We used a machine-learned model to estimate what the named method would give for every value below; these are not calculations or measurements. Some random noise has been added.

System: an extra Zn atom between lattice sites at the interface between Mo (bcc) and SiGe(110) (remark: an idealized interface); functional: ML-predicted r2SCAN; energy of segregation (dopant at the optimal interface site minus dopant in the semiconductor): -2.3 eV.
In the ML-predicted r2SCAN description of an interstitial Pd atom at the plane of contact between NiAs2 (relaxed from COD 9012572) and Si(001) (remark: an idealized interface), the interface segregation energy (lowest-energy interface site minus semiconductor bulk site) is about -1.4 eV.
Going by ML-predicted r2SCAN, the segregation energy (dopant energy at the best interface site minus that inside the semiconductor) for an extra Al atom between lattice sites placed at the Ni2B-on-Si(001) interface (remark: an idealized interface) should be -2.0 eV.
With the ML-predicted r2SCAN functional, the interface segregation energy for a single Sn atom replacing Si at the interface between MoNi4 and Si(111) (remark: an idealized interface) works out to 0.1 eV.
What does ML-predicted r2SCAN give for the best-site segregation energy (interface minus semiconductor interior) of the W5Si3/Si(111) heterointerface hosting interstitial B (remark: an idealized interface)? -3.4 eV.
Applied to the Tl (hcp)/Ge(110) heterointerface hosting P substituting for Ge (remark: an idealized interface), ML-predicted r2SCAN gives the interface segregation energy (referenced to the dopant inside the semiconductor, negative if the best interface site attracts it) as -0.9 eV.
The short answer is that the ML-predicted r2SCAN interfacial dopant segregation energy for one Ru atom in an interstitial position in the interfacial region of LaSi/Ge(001) (remark: an idealized interface) is -2.8 eV.
With ML-predicted r2SCAN, the interface segregation energy (lowest-energy interface site minus semiconductor bulk site) for one B atom in an interstitial position at the junction of Y3Si5 and Ge(110) (remark: an idealized interface) is -2.9 eV.
For the Ni interstitial sitting between the Sc5Si3 (Mn5Si3 type) film and the SiGe(001) surface (remark: an idealized interface), we find the ML-predicted r2SCAN best-site segregation energy (interface minus semiconductor interior) to be -1.61 eV.
Here the segregation energy (final minus initial energy as the dopant leaves the semiconductor interior for the best interface site) for the W_i defect at the interface of Zr5Si3 on Si(111) (remark: an idealized interface) is given by ML-predicted r2SCAN as about -3.9 eV.
In this work, the segregation energy (negative when the best interface site is more stable than a site inside the semiconductor) for a substitutional Ge atom at an interface site in the V/Si(110) stack (remark: an idealized interface) at the ML-predicted r2SCAN level is about -0.06 eV.
Using ML-predicted r2SCAN, we find that the dopant segregation energy (positive if the dopant prefers the semiconductor interior to every interface site) for a single Al interstitial where amorphous Hf2La2O7 meets Si(001) (remark: an idealized interface; a learned potential made the glass) is about -3.64 eV.
In the case of Al on the Si sublattice sitting between the ScNiSi film and the Si(001) surface (remark: an idealized interface), the solute segregation energy (energy with the dopant at its preferred interface site less that with it in the semiconductor) from ML-predicted r2SCAN is -1.0 eV.
Estimated segregation energy (final minus initial energy as the dopant leaves the semiconductor interior for the best interface site) for Se at a site normally held by Si at the buried interface of ReSi-covered Si(111) (remark: an idealized interface) (ML-predicted r2SCAN): about -1.5 eV.
When Sb on a host lattice site at the buried interface of CaAl2 (relaxed from COD 1010450)-covered Si(001) (remark: an idealized interface) is treated with ML-predicted r2SCAN, the best-site segregation energy is -1.3 eV.
Estimated segregation energy per atom (most stable interface position minus a position inside the semiconductor) for interstitial Mo at the interface of PtIn2 (relaxed from COD 9009697) on Ge(001) (remark: an idealized interface) (ML-predicted r2SCAN): -3.0 eV.
